CsCd4P3 (P4/mmm), (001) surface, from the bulk band edges by ML-r2SCAN+rVV10 -> E_vac − E_VBM 2.00 eV
monoclinic Mg₂Cu₄Ga₃ intermetallic (#12), (001) surface by ML-r2SCAN meta-GGA -> vacuum work function 4.14 eV